Learned estimates of DFT results for real and hypothetical materials (not calculations)

When interstitial As in BeSiAs2 [I-42d] is calculated with ML-r2SCAN with HSE06 band edges (remark: further charges may be stable), the donor level (0/+) above Ev is 0.61 eV.
We ran ML-r2SCAN with HSE06 band edges on O vacancy in Mg4O3(OH)2 [P-3m1] (remark: further charges may be stable) and found that its donor level (0/+) above Ev is 3.24 eV.
We ran ML-HSE06 on Mo substituting for Re in rubidium perrhenate [I41/a, #88] (remark: further charges may be stable) and found that its donor level (0/+) above Ev is 1.69 eV.
We ran ML-HSE06 on Cr substituting for Ge in CaGe4O9 [C2, #5] (remark: further charges may be stable) and found that its donor level (0/+) above Ev is 2.25 eV.
When an In interstitial in magnesium indate [P4122, #91] is calculated with ML-r2SCAN with HSE06 band edges (remark: further charges may be stable), the donor level (0/+) above Ev is 3.12 eV.
We ran ML-HSE06 on a N monovacancy in ordered In0.125Sc0.875N [Cm, #8] (remark: further charges may be stable) and found that its donor level (0/+) above Ev is 1.57 eV.
When a S monovacancy in ordered Hg0.5Cd0.5S [P21/m, #11] is calculated with ML-HSE06 (remark: further charges may be stable), the donor level (0/+) above Ev is 1.02 eV.
We ran ML-DD-RSH-CAM on an O monovacancy in ordered Sr0.5Ca0.5O2 [I41/amd, #141] (remark: further charges may be stable) and found that its donor level (0/+) above Ev is 2.11 eV.